Estimates for ideal, clean interfaces

Crystal	Method	Remark	Work of separation [J/m²]
stannite Cu2CdGeTe4 (110) covered by β-KBiS2 (11-20)	ML-predicted r²SCAN+rVV10	-	0.71
Mg(0001) on BaF2(110) (fluorite structure)	ML-predicted r²SCAN+rVV10	this method failed a lab check: a work of adhesion's change between two substrates	0.35
tetragonal Nb21S8 (110) covered by fcc Al (110)	ML-predicted r²SCAN+rVV10	-	3.82
tetragonal CuGaSe2 (110) covered by C15 NdPt2 (110)	ML-predicted r²SCAN+rVV10	this method failed a lab check: work of separation	1.81
β-K2SO4 (100) covered by orthorhombic Pd2B (101)	ML-predicted r²SCAN+rVV10	this method failed a lab check: work of separation	0.44
P6/mmm YSi2(10-10) on Pbam PbZrO3(001)	ML-predicted r²SCAN+rVV10	this method failed a lab check: work of separation	1.28
Fm-3m PbSe(100) on Fdd2 Sr3As4(010)	ML-predicted r²SCAN+rVV10	-	0.7
trigonal CaMg2Sb2 (0001) covered by trigonal SnS2 (0001)	ML-predicted r²SCAN+rVV10	-	0.45